Properties predicted by machine learning for real and hypothetical materials

crystal; space group; case; functional; result
Sc2Zn16Ge; R3m; -; ML-r2SCAN; transverse speed of sound 2.82 km s⁻¹
Ta2Te5Ir2S; P-3m1; -; ML-r²SCAN+rVV10; magnetic moment per atom 0.000 Bohr magnetons per atom
FeIn4LuSi2; P-3m1; -; ML-r2SCAN; DOS at EF 0.352 per eV per atom
Cs2KTlAs2; Ibam; at 300 K; ML-r²SCAN+rVV10; median speed of heat-carrying phonons 1.23 km s⁻¹
AlZnPS; R3m; Mn_Al; ML-r²SCAN, against HSE06's band edges; ionization energy of the deepest defect level, measured from the nearer band edge 1.02 eV
SrBeZn2In2; P-3m1; -; ML-r2SCAN; K/G 2.37
Zn2SiO4; R-3; -; ML-r²SCAN with spin–orbit coupling; spin-splitting strength α in the conduction band 0.0000 eV Å
Hf3SiS8; C2/m; -; ML-r²SCAN+rVV10; κL,min 0.519 W/m-K